Ba4PoSe3 (space group R-3m) / ML-r2SCAN meta-GGA / modulus of elasticity in shear: 21.0 GPa
Rb3Tl3ZnHg2Te9 (space group P21/m) / ML-r2SCAN meta-GGA / modulus of elasticity in shear: 8.0 GPa